Surrogate-model predictions

Compound	Theory	Remark	Work of separation [J/m²]
bcc Ta(110) deposited on tetragonal Sr4P2O(001)	ML-estimated r²SCAN+rVV10	this method failed a lab check: work of separation	1.54
trigonal Ti3O(0001) deposited on bcc Na(110)	ML-estimated r²SCAN+rVV10	-	1.36
Fe(110) on OsO2(110) (rutile structure)	ML-estimated r²SCAN+rVV10	this method has passed no lab check, and failed one on pairs that react	3.42
cubic CoAl(110) deposited on rhombohedral BaTiF6(11-20)	ML-estimated r²SCAN+rVV10	this method failed a lab check: work of separation	0.52
Im-3m Mo(111) on P63/mcm Sc5Si3(10-10)	ML-estimated r²SCAN+rVV10	-	3.68
P63/mmc Ti2InN(0001) on P6/mmm MgB2(10-11)	ML-estimated r²SCAN+rVV10	-	4.12
I4/mmm TiAl3(001) on Pnma NdRhO3(001)	ML-estimated r²SCAN+rVV10	this method failed a lab check: work of separation	4.2
Pm-3m SrHg(111) on P6/mmm NbB2(0001)	ML-estimated r²SCAN+rVV10	-	2.64
antifluorite Rh2P(100) deposited on hexagonal CuS(0001)	ML-estimated r²SCAN+rVV10	-	2.61
hexagonal Co(10-10) deposited on tetragonal BaMoO4(112)	ML-estimated r²SCAN+rVV10	this method failed a lab check: work of separation	0.9
tetragonal BaTe3(100) deposited on rhombohedral NaErS2(0001)	ML-estimated r²SCAN+rVV10	-	0.33
hexagonal NbAu2(11-20) deposited on β-Mo2N(100)	ML-estimated r²SCAN+rVV10	-	3.66
cubic YMg(110) deposited on cubic ZrN(100)	ML-estimated r²SCAN+rVV10	-	2.24
monoclinic NbSe3(10-1) deposited on cubic RbI(100)	ML-estimated r²SCAN+rVV10	this method failed a lab check: work of separation	0.22
Sr(001) on NaTaO3(001) (orthorhombic perovskite structure)	ML-estimated r²SCAN+rVV10	this method failed a lab check: a work of adhesion's change between two substrates	1.12
CrB-type TaB(001) deposited on orthorhombic PdF4(010)	ML-estimated r²SCAN+rVV10	this method failed a lab check: work of separation	6.2
P213 CoSi(100) on P21/m ZrTe3(001)	ML-estimated r²SCAN+rVV10	-	1.13
P6/mmm ZrB2(10-11) on I41/amd TbAsO4(110)	ML-estimated r²SCAN+rVV10	this method failed a lab check: work of separation	1.72
K(110)/Si2N2O(110) (sinoite type) interface	ML-estimated r²SCAN+rVV10	this method failed its lab check	1.2
Pnnm NiSb2(010) on Pm-3m ZrIr3(100)	ML-estimated r²SCAN+rVV10	-	3.13
C2/c Ta2O5(100) on Fddd Ag2SO4(001)	ML-estimated r²SCAN+rVV10	-	1.26
P6/mmm VB2(10-11) on P-4m2 AlInAs2(112) [zincblende (110)]	ML-estimated r²SCAN+rVV10	this method failed a lab check: work of separation	1.39
I4/mcm Mo2B(211) on Fm-3m Pb(100)	ML-estimated r²SCAN+rVV10	-	2.03
Sb(0001)/Si2N2O(110) (sinoite type) interface	ML-estimated r²SCAN+rVV10	this method failed its lab check	0.65